A machine-learned model estimated all of the following values to approximate the stated functional; they are not calculations or measurements. Some random noise has been added.

For Pd at an interstitial site with Zr at a site normally held by Hf as its nearest neighbour in polar orthorhombic HfO2, the neutral-pair binding energy at the estimated HSE06 level of theory is 1.35 eV.
Within the estimated HSE06 approximation, the association energy (energy released on pairing, with all species neutral) for Cl at an interstitial site and substitutional O on the N site on neighbouring sites in AlN takes the value about 3.44 eV.
Within the estimated HSE06 approximation, the neutral complex binding energy for the Co_Ga substitutional defect immediately neighbouring a single O interstitial in GaN (P63mc) takes the value 1.7 eV.
Note that the estimated HSE06 binding energy (separated minus paired, all defects neutral) for a defect pair in zinc-blende ZnS with Ba at a site normally held by Zn next to the F-on-S substitution is 2.3 eV.
